A fitted model's guesses

We ran ML-HSE06 hybrid DFT on the (100) surface of copper gold sulfide (Cu<sub>3</sub>AuS<sub>2</sub>) (P1) (from the bulk band edges) and found that its VBM depth below vacuum is 5.7 eV.
When HgV<sub>2</sub>TeO<sub>8</sub> (P2<sub>1</sub>/c) is calculated with ML-r2SCAN meta-GGA, the hole effective mass m<sub>p</sub>* is 3 m_0.
We ran ML-r2SCAN+rVV10 with HSE06 band edges on P41212 Ti5Si4(001) on Pmn21 Cu2MgSiS4(110) (remark: this method failed a lab check) and found that its n-SBH is 1.7 eV.
We ran ML-r2SCAN meta-GGA on amorphous Zr21Y52Cu27 (remark: a learned potential made the glass) and found that its material density is 5.5 g/cc.
We ran ML-HSE06 hybrid DFT on sinoite (Si<sub>2</sub>ON<sub>2</sub>) (remark: without LO-TO splitting) and found that its top zone-centre optical mode is 1150 cm⁻¹.
When actinium beryllium oxide (Ac<sub>4</sub>Be<sub>3</sub>O<sub>9</sub>) (R3) is calculated with ML-HSE06 hybrid DFT, the electronic dielectric constant is 3.7.
We ran ML-r2SCAN meta-GGA on Ca<sub>8</sub>MgSn<sub>2</sub>Hg<sub>3</sub>Te<sub>14</sub> (P-4) and found that its low-frequency dielectric constant is 28.
When LuCdAsSe (Pnma) is calculated with ML-r2SCAN+rVV10, the estimated E<sub>g</sub> is 1.1 eV.
We ran ML-r2SCAN+rVV10 with HSE06 band edges on NiAl(110)/monolayer PdSe<sub>2</sub> (remark: this method failed a lab check) and found that its n-SBH is 1.0 eV.
We ran ML-r2SCAN meta-GGA on K<sub>3</sub>BS<sub>3</sub>O<sub>12</sub>(010) (Ibca) and found that its specific surface energy is 0.2 J m⁻².
We ran ML-r2SCAN+rVV10 on the Rb-In-Sn-Pb compound Rb<sub>20</sub>In<sub>6</sub>Sn<sub>5</sub>Pb<sub>9</sub> (P3m1) and found that its hole effective mass m<sub>p</sub>* is 1.8 m_0.
When tetragonal CrO<sub>2</sub>(110) on a tetragonal InGaAs<sub>2</sub>(001) [zincblende (100)] substrate is calculated with ML-r2SCAN+rVV10 (remark: this method failed a lab check), the ideal work of separation is 1.3 J m⁻².
When a Ga<sub>0.1875</sub>In<sub>0.8125</sub>As/Al<sub>0.625</sub>Ga<sub>0.375</sub>As<sub>0.125</sub>Sb<sub>0.875</sub> heterostructure, (110) orientation, at the in-plane lattice constant of GaSb is calculated with ML-HSE06 with spin–orbit coupling (remark: this method failed a lab check), the band offset VBM(first layer) − VBM(second layer) is -0.3 eV.
We ran ML-r2SCAN with HSE06's shift on amorphous Ni77Te16Ga7 oxide (remark: a learned potential made the glass; this method failed a lab check) and found that its estimated optical band gap (Tauc) is 3.7 eV.
We ran ML-HSE06 with spin–orbit coupling on a Ga<sub>0.125</sub>Al<sub>0.875</sub>N/Zn<sub>0.9375</sub>Mg<sub>0.0625</sub>O heterostructure, (0001) orientation, at the in-plane lattice constant of GaN (remark: this method failed a lab check) and found that its band offset VBM(first layer) − VBM(second layer) is -0.5 eV.
When Ca2NdRuO6 (P1) is calculated with ML-HSE06 hybrid DFT (remark: 4f levels left out), the estimated E<sub>g</sub> is 2.6 eV.
We ran ML-r2SCAN+rVV10 on rubidium gold bromide (Rb<sub>3</sub>Au<sub>2</sub>Br<sub>11</sub>) (P2<sub>1</sub>/c) and found that its hole effective mass m<sub>p</sub>* is 5 m_0.
We ran ML-r2SCAN meta-GGA on the (20-1) surface of Lu2MnSn2 (C2/m) and found that its specific surface energy is 0.9 J m⁻².
We ran ML-r2SCAN meta-GGA on Zr<sub>5</sub>Sb<sub>3</sub>Se (P6<sub>3</sub>/mcm) and found that its modulus of rigidity (G) is 55 GPa.
When Os(0001) on top of rutile-structured SnO<sub>2</sub>(110) is calculated with ML-r2SCAN+rVV10 with HSE06 band edges, the n-SBH is 0.1 eV.
When an aluminum-on-arsenic antisite in aluminum arsenide (AlAs) (F-43m) is calculated with ML-HSE06 hybrid DFT (remark: further charges may be stable), the (-/0) level relative to the valence band maximum is 1.1 eV.
We ran ML-r2SCAN meta-GGA on the (2-1-12) surface of barium tantalum bismuth oxide (BaTaBi<sub>3</sub>O<sub>9</sub>) (P-31c) (from the bulk band edges) and found that its VBM depth below vacuum is 5.5 eV.
When scandium magnesium copper germanide (Sc<sub>3</sub>Mg<sub>3</sub>CuGe<sub>2</sub>) (P-62m) is calculated with ML-r2SCAN meta-GGA, the bare plasma frequency ω<sub>pl</sub> is 1.8 eV.
When the (111) surface of zirconium ruthenium selenide (ZrRuSe) (F-43m) is calculated with ML-r2SCAN meta-GGA, the specific surface energy is 1.4 J m⁻².